Learned estimates of DFT results for real and hypothetical materials (not first-principles results).

According to ML-r2SCAN meta-GGA, a neutral vacancy on the Bi sublattice in BiSmO4 [P2/c] (Bi-rich limit) has a formation energy of 6.89 eV. At the ML-r2SCAN meta-GGA level, amorphous YSiSrOxNy (Y:Si:Sr = 66:21:13, O:N = 81:19) (remark: a learned potential made the glass) shows a formation energy of -3.09 eV/atom. At the ML-r²SCAN+rVV10 level, CsAg2BiCl6 [Cmm2] shows a formation energy of -1.21 eV/atom. At the ML-r²SCAN+rVV10 with HSE06 band edges level, a cubic Ca3PN (100)/tetragonal CuInS2 (110) heterostructure shows a valence offset (film less substrate) of 0.69 eV. According to ML-r²SCAN+rVV10, Fm-3m Al(100) on I-42d MgSiAs2(001) (remark: this method failed a lab check) has a work of separation of 1.41 J/m². At the ML-HSE06 hybrid DFT level, CuGeV2O8 [C2/m] shows an electronic permittivity of 4.10. At the ML-r²SCAN+rVV10 level, cubic V3Sb (110) deposited on cubic BaSnO3 (100) (remark: this method failed a lab check) shows a work of separation of 4.22 J/m². At the ML-r2SCAN meta-GGA level, InTeO3Br [Pnma] (at 300 kelvin) shows an isotopically pure lattice thermal conductivity of 1.86 W/(m K).